Estimated by a model fitted to DFT

| formula | symmetry | system | functional | E$_{bind}$ (neutral pair from neutral constituents, energy released on pairing) [eV] |
|---|---|---|---|---|
| monoclinic HfO2 | P21/c | As on O's site next to interstitial Cr | ML-predicted HSE | 2.37 |